## Nb2Sr3O8 (space group R-3m, rhombohedral), vacancy on the O sublattice
ML-HSE06 results
remark: further charges may be stable
acceptor ionization energy (-1/0): 5.51 eV

## Np2Rb3S7 (space group C2/m, monoclinic)
ML-r²SCAN+rVV10 results
ΔH_f: -1.49 eV per atom

## Co(AlCl4)Cl (space group C2/c)
ML-r²SCAN+U results
compression modulus: 10.9 GPa

## amorphous lead aluminum oxynitride (Al/(Pb+Al) = 0.35, N/(N+O) = 0.5)
ML-r2SCAN results
remark: a learned potential made the glass
ε(0): 19.1